Learned estimates of DFT results for possibly hypothetical materials (not simulated directly)

## GaGeS3 (P-31m), single Ge ↔ Ga site swap, charge: 0
ML-r2SCAN+rVV10 results
site-exchange energy for two neighboring atoms: 1.62 eV

## La8Ge3InSe4 (R-3m)
ML-r2SCAN+rVV10 results
predicted band gap E_g: 0.00 eV

## ZnTe(001)–VPt2 interface
ML-DFT-r2SCAN results
γ_int: 1.15 J m-2

## amorphous SiO2/HfO2 stack with an oxide layer whose cations are 50% lithium and 50% strontium
ML-DFT-r2SCAN results
remark: a learned potential made the glass; this method failed a lab check; the HfO2 is largely crystalline
threshold voltage shift ΔV_th: -1.048 V

## SrTbGaAs2Os2 (P2_1/c)
ML-r2SCAN+rVV10, from the Fermi surface results
direction-averaged plasma frequency: 2.51 eV

## Nb3SiP (Cmcm)
ML-DFT-r2SCAN results
predicted band gap E_g: 0.00 eV

## CaMoF6 (R-3), (01-12) surface, from the bulk band edges
ML-DFT-HSE06 results
IP: 7.60 eV

## amorphous C7H9N24Si60 (2.392 g/cm3)
ML-DFT-r2SCAN results
remark: a learned potential made the glass
DC dielectric constant: 12.7